Output of a DFT surrogate for materials that may not exist

Calculations on Mg(TeO)2(PO4)2 (Fdd2) with ML-r2SCAN+U and HSE06 yield a birefringence Δn of 0.14.
Calculations on Cs10Sr6Y3In3Ge4Te18 (Cmc2_1) with ML-DFT-HSE06 yield a birefringence Δn of 0.20.
Calculations on Cs3SnTe3 (C2/c) with ML-DFT-HSE06 yield a birefringence Δn of 0.07.
Calculations on LiNbO3 (Pm-3m) with ML-r2SCAN, of the electrons alone, at long wavelengths yield a birefringence Δn of 0.00.
With ML-DFT-r2SCAN, we obtain for Ag2MgSiSe3S (Cm) a birefringence Δn of 0.11.
With ML-r2SCAN+U, we obtain for CeBaS3 (Pnma) a birefringence Δn of 0.05.
Calculations on Rb5TlS4 (Pmmn) with ML-r2SCAN and r2SCAN+rVV10 yield a birefringence Δn of 0.04.
Calculations on CaNaGaF6 (P-31c) with ML-DFT-HSE06 yield a birefringence Δn of 0.01.
Calculations on SrAlH5 (Pna2_1) with ML-DFT-HSE06 yield a birefringence Δn of 0.04.
Calculations on YbY3Ge3F24 (P-3m1) with ML-DFT-HSE06 yield a birefringence Δn of 0.01.
Calculations on InNb3O9 (Cc) with ML-r2SCAN+U and HSE06 yield a birefringence Δn of 0.08.
With ML-r2SCAN+U and HSE06, we obtain for Li2Ti3Cl8 (C2/m) a birefringence Δn of 0.10.